ML-DFT-r2SCAN gives Ti3Re2Au (space group P4/mmm, #123) an imaginary part of the interband dielectric function at 2 eV of 27.2.
ML-DFT-r2SCAN gives Sc4NiCo (space group C2/c, #15) an imaginary part of the interband dielectric function at 2 eV of 16.3.
ML-DFT-r2SCAN predicts that Sm3Ni3Sb2P2 (space group P-3m1) has an imaginary part of the interband dielectric function at 2 eV of 14.2.
ML-r2SCAN+rVV10 gives NiSb2TePdSe (space group Pnma, #62) an imaginary part of the interband dielectric function at 2 eV of 26.0.
ML-DFT-r2SCAN predicts that Cu4IrTa12 (space group Im-3m) has an imaginary part of the interband dielectric function at 2 eV of 26.5.
ML-DFT-r2SCAN predicts that ScCu3Al5 (space group Cmcm) has an imaginary part of the interband dielectric function at 2 eV of 30.0.
ML-DFT-r2SCAN gives Y2Hf9Al4Ga5Os12 (space group P21, #4) an imaginary part of the interband dielectric function at 2 eV of 18.8.
ML-r2SCAN+rVV10 gives Ti3GeSe4 (space group I-4m2, #119) an imaginary part of the interband dielectric function at 2 eV of 12.5.
ML-DFT-r2SCAN gives Cu4SnAs (space group F-43m, #216) an imaginary part of the interband dielectric function at 2 eV of 26.6.
ML-DFT-r2SCAN predicts that MgAu2Sn3 (space group Immm, #71) has an imaginary part of the interband dielectric function at 2 eV of 23.8.
ML-DFT-r2SCAN gives TmTl3 (space group Pm-3m) an imaginary part of the interband dielectric function at 2 eV of 14.9.
ML-DFT-r2SCAN gives Sn3Pt (space group Fm-3m, #225) an imaginary part of the interband dielectric function at 2 eV of 27.7.
ML-DFT-r2SCAN gives Ba2Sc3Co3Ni16 (space group C2/m, #12) an imaginary part of the interband dielectric function at 2 eV of 21.8.
ML-DFT-r2SCAN predicts that AlAuBi (space group F-43m, #216) has an imaginary part of the interband dielectric function at 2 eV of 19.7.
ML-DFT-r2SCAN predicts that YMg (space group P4/mmm, #123) has an imaginary part of the interband dielectric function at 2 eV of 15.8.
ML-DFT-r2SCAN gives Sr6PdPt (space group R-3, #148) an imaginary part of the interband dielectric function at 2 eV of 7.0.
ML-DFT-r2SCAN gives MgTcGaAl3 (space group P6322, #182) an imaginary part of the interband dielectric function at 2 eV of 23.5.
ML-DFT-r2SCAN gives GdH3 (space group Fm-3m) an imaginary part of the interband dielectric function at 2 eV of 10.9.
ML-DFT-r2SCAN gives Sr3La6Zn4Sn9Pt23 (space group Cmcm, #63) an imaginary part of the interband dielectric function at 2 eV of 16.5.
ML-DFT-r2SCAN predicts that Ni3Ir (space group P2/m, #10) has an imaginary part of the interband dielectric function at 2 eV of 25.8.
ML-DFT-r2SCAN gives TaCr3Ni8 (space group Cmmm) an imaginary part of the interband dielectric function at 2 eV of 31.5.
ML-DFT-r2SCAN gives Hf2FeC (space group P4/mmm, #123) an imaginary part of the interband dielectric function at 2 eV of 17.0.
ML-DFT-r2SCAN gives La9In9Tc3Ni4Pd6 (space group P4/nmm, #129) an imaginary part of the interband dielectric function at 2 eV of 18.9.
ML-DFT-r2SCAN gives SrBa2Ag2 (space group Cmcm, #63) an imaginary part of the interband dielectric function at 2 eV of 6.21.
ML-DFT-r2SCAN gives LaYBiS3 (space group P63/mmc) an imaginary part of the interband dielectric function at 2 eV of 3.14.
ML-DFT-r2SCAN predicts that MoRuGa (space group I4mm, #107) has an imaginary part of the interband dielectric function at 2 eV of 28.8.
ML-DFT-r2SCAN predicts that SrPt2In (space group Cmcm, #63) has an imaginary part of the interband dielectric function at 2 eV of 13.9.
ML-r2SCAN+rVV10 gives Ba2La4P3N2 (space group I4/mmm) an imaginary part of the interband dielectric function at 2 eV of 4.96.
ML-DFT-r2SCAN predicts that Mg3Rh2Pt2Ge4 (space group Immm, #71) has an imaginary part of the interband dielectric function at 2 eV of 16.7.
ML-DFT-r2SCAN gives Sc2Rh5Al (space group Pbam, #55) an imaginary part of the interband dielectric function at 2 eV of 20.0.
ML-DFT-r2SCAN gives ThMnPtSn (space group Pmmm, #47) an imaginary part of the interband dielectric function at 2 eV of 19.2.
ML-DFT-r2SCAN gives Au5In3 (space group Cmmm, #65) an imaginary part of the interband dielectric function at 2 eV of 15.4.